Note: every value here is a machine-learned estimate of the named method's result; none was calculated or measured. Some random noise has been added.

When Li_Si–W_Si in Si-I is treated with surrogate DFT-HSE06, the complex binding energy for neutral defects (positive means attraction) is 2.5 eV.
In the surrogate DFT-HSE06 description of the rhenium-manganese pair ($\mathrm{Re_{Si}}$–$\mathrm{Mn_{i}}$) in zinc-blende SiGe (ordered alloy), the complex binding energy (> 0 is attractive) for neutral defects is 1.8 eV.
The surrogate DFT-HSE06 functional places the total association energy (energy released when the vacancy and all dopants come together, all species neutral) for a vacancy with one Ga and three Be on neighbouring lattice sites in Si-I at 5.8 eV.
We report the surrogate DFT-HSE06 association energy (neutral defects, positive = bound) for interstitial Mn next to interstitial Ni in diamond cubic Si (Fd-3m) as about 1.3 eV.
The surrogate DFT-HSE06 value of the association energy (positive if bound) for neutral pair from neutral constituents for the B–Cr complex (B_{i}–Cr_{Ge}) in diamond-cubic Ge is about 2.6 eV.
